TiZn₁₆ in Cmcm; ML-r²SCAN; ρ0 × λ 22.1 ×10⁻¹⁶ Ω m²